Surrogate-model predictions

When Im-3m Mo (100) on a P-3m1 HfS2 (0001) substrate is calculated with ML-r2SCAN+rVV10 (remark: this method failed a lab check: work of separation), the W_sep is 2.2 J m⁻².